| crystal | symmetry | case | functional | formation enthalpy [eV] |
|---|---|---|---|---|
| ZrTi2Ir3C2N4 | P2/m | neutral Ti vacancy (V_Ti), Ti-rich | ML-r2SCAN meta-GGA | 5.00 |
| Ca3Mn3Fe3Sn4Ge2 | Cmm2 | neutral Ge vacancy (V_Ge), Ge-rich | ML-r2SCAN meta-GGA | 2.02 |
| InAlSeS2 | P61 | neutral In vacancy (V_In), In-rich | ML-r2SCAN meta-GGA | 4.23 |
| Na7Zr3TaO12 | P-421m | neutral Ta vacancy (V_Ta), Ta-rich | ML-r²SCAN+rVV10 | 15.91 |
| BaSr2GaO4F | I4/mcm | neutral F vacancy, F-rich | ML-r2SCAN meta-GGA | 6.84 |
| SrCr6Sn3Sb | P-6m2 | neutral Sr vacancy (V_Sr), Sr-rich | ML-r2SCAN meta-GGA | 2.73 |
| Sc2BiS | R3m | neutral S vacancy (V_S), S-rich | ML-r²SCAN+rVV10 | 4.87 |
| Zr2CdN | P63/mmc | neutral N vacancy (V_N), N-rich | ML-r2SCAN meta-GGA | 4.74 |
| LaCd | Pm-3m | neutral La vacancy, La-rich | ML-r2SCAN meta-GGA | 1.79 |
| LiV2AgO6 | C2221 | neutral O vacancy (Vac_O), O-rich | ML-r2SCAN meta-GGA | 3.82 |
| Cs2KRh(CN)6 | P21/c | neutral N vacancy (V_N), N-rich | ML-r2SCAN meta-GGA | 2.52 |
| Pd6AlSe2 | I4mm | neutral Al vacancy (V_Al), Al-rich | ML-r²SCAN+rVV10 | 3.41 |
| C7H17NaO10 | P21 | neutral O vacancy (V_O), O-rich | ML-r2SCAN meta-GGA | 2.43 |
| Mg2Ru5Cu4 | Pbam | neutral Mg vacancy (V_Mg), Mg-rich | ML-r2SCAN meta-GGA | 1.97 |
| Cu7Ir | Fm-3m | neutral Ir vacancy (V_Ir), Ir-rich | ML-r2SCAN meta-GGA | 1.22 |
| Ag2ZnF4 | Fd-3m | neutral F vacancy (V_F), F-rich | ML-r2SCAN meta-GGA | 3.78 |